Surrogate-model predictions

We ran estimated r²SCAN+rVV10 on a film of palladium(111) on Ca4Sb2O(001) (remark: this method failed a lab check: work of separation) and found that its work per unit area to separate the interface into two free surfaces is 2.15 J m-2.
We ran estimated r²SCAN+rVV10 on a film of pentaniobium trisilicide (101) on Pd16S7(110) and found that its work per unit area to separate the interface into two free surfaces is 3.91 J m-2.
When a film of Sc3InN(110) on ytterbium disilicide (10-11) is calculated with estimated r²SCAN+rVV10, the work per unit area to separate the interface into two free surfaces is 1.86 J m-2.
When a film of tungsten diselenide (0001) on silver molybdate (111) is calculated with estimated r²SCAN+rVV10, the work per unit area to separate the interface into two free surfaces is 0.5 J m-2.